Compound & Functional & Remark & Interface separation energy [J/m2] \\
\hline
Sr(111)–Y2O3(110) interface & ML-r2SCAN+rVV10 & this method failed a lab check & 0.91 \\
Pd(001) on BiOCl(001) (matlockite structure) & ML-r2SCAN+rVV10 & this method failed a lab check & 0.68 \\
K(110)–IrSi(010) interface & ML-r2SCAN+rVV10 & this method failed a lab check & 1.49 \\
CuAu(101)–Mg-terminated KMgF3(001) interface & ML-r2SCAN+rVV10 & this method failed a lab check & 0.51 \\
CuZn(110)–TiSi-terminated Ti5Si3(0001) interface & ML-r2SCAN+rVV10 & this method failed a lab check & 2.91 \\
Nb(110)–NiSi(111) interface & ML-r2SCAN+rVV10 & this method failed a lab check & 4.23 \\
Cu(111)–BaO-terminated BaSnO3(001) interface & ML-r2SCAN+rVV10 & this method failed a lab check & 0.71 \\
Pt(111) on Mo-ended Mo3Si(001) (A15 structure) & ML-r2SCAN+rVV10 & this method failed a lab check & 4.63 \\